Surrogate-model predictions for materials that may not exist (not calculations)

formula  space group  case  theory  remark  result
BaRu(BO$_{3}$)$_{2}$  R$\bar{3}$c  -  ML-r²SCAN  -  effective hole mass 3.6 m_0
(100)-oriented MgCdB$_{2}$O$_{5}$ surface  C2/c  -  ML-r²SCAN  -  ionization energy 6.57 eV
Ga$_{2}$BiTlO$_{6}$  Fm$\bar{3}$m  -  ML-HSE06 + spin-orbit coupling  -  effective hole mass 1.57 m_0
Sc$_{6}$InSb  Pm$\bar{3}$  -  ML-r²SCAN  -  modulus of rigidity (G) 41.2 GPa
LiMg$_{2}$GaS$_{4}$  I$\bar{4}$2m  Li-on-Mg antisite defect  ML-HSE  further charges may be stable  E(0/1+) - E$_{VBM}$ 0.45 eV
LuBi15Zr16O56  R-3m  -  ML-GGA-PBEsol  -  bulk modulus B 146 GPa
FeGdO3  P63cm  paired Fe-on-Gd and Gd-on-Fe antisites, charge: 0  ML-r2SCAN+U  -  formation energy of a close antisite pair 2.41 eV
Sr$_{2}$YInTe$_{5}$  Cmc2$_{1}$  neutral In vacancy, In-rich  ML-r2SCAN+rVV10  -  formation energy E$_{f}$ 2.73 eV
CaCu$_{4}$Zn$_{8}$  I4/mmm  neutral Zn vacancy, Zn-rich  ML-r²SCAN  -  formation energy E$_{f}$ 0.86 eV
ScCu$_{2}$Ga/GaN(10$\bar{1}$0) stack  -  -  ML-r2SCAN with HSE06 band edges  this method failed a lab check  Schottky barrier height for electrons 0.75 eV
Li$_{3}$SbO$_{4}$  P2/c  Mg replacing Li  ML-HSE  further charges may be stable  E(0/1+) - E$_{VBM}$ 4.60 eV
β-Ga$_{0.75}$Al$_{1.25}$O$_{3}$/β-Ga$_{1.25}$Al$_{0.75}$O$_{3}$, ($\bar{2}$01) orientation, at the in-plane lattice constant of β-Al$_{1.5}$In$_{0.5}$O$_{3}$  -  -  an ML model of a dielectric-dependent hybrid + spin-orbit coupling  this method failed a lab check  valence band offset E$_{v}$(first layer) − E$_{v}$(second layer) -0.18 eV
RuBe3  Pmma  (001) surface  ML-r²SCAN  -  surface energy σ 2.53 J/m2
Ti$_{9}$In$_{2}$Bi$_{6}$B$_{13}$  R3m  -  ML-GGA-PBEsol  -  estimated VBM–CBM gap 0.00 eV
Ce$_{3}$ThCo$_{3}$NiC$_{8}$  P2$_{1}$  -  ML-r2SCAN+rVV10  -  bulk modulus B 157 GPa
NbPd  P4/nmm  -  ML-r²SCAN  -  ρ(300 K) 13.7 uOhm cm
amorphous Si86La11Y3 oxynitride with 29% N  -  -  ML-r²SCAN  a learned potential made the glass  estimated band gap including tail states 3.44 eV
CaMg2  Fd-3m  (111) surface  ML-r2SCAN+rVV10  -  surface energy σ 0.81 J/m2
a-Ge$_{0.64}$Sb$_{0.11}$P$_{0.09}$S$_{0.16}$  -  -  ML-r2SCAN+rVV10  a learned potential made the glass  formation energy E$_{f}$ 0.08 eV/atom
HgS  P3$_{2}$21  single Hg ↔ S site swap, charge: 0  ML-r2SCAN+rVV10  -  formation energy of a close antisite pair 2.51 eV
ZrMn$_{2}$V$_{4}$PdO$_{12}$  P1  -  ML-r2SCAN+U and HSE06  -  static relative permittivity 22.3
ScBiO$_{3}$  R3c  -  ML-r²SCAN  -  static relative permittivity 34.2
LaZnAsSe  R$\bar{3}$m  neutral Zn vacancy, Zn-rich  ML-r2SCAN+rVV10  -  formation energy E$_{f}$ 1.68 eV
Li$_{2}$Cu$_{2}$TeO$_{6}$  C2/m  -  ML-HSE  -  ε$_{inf}$ 3.61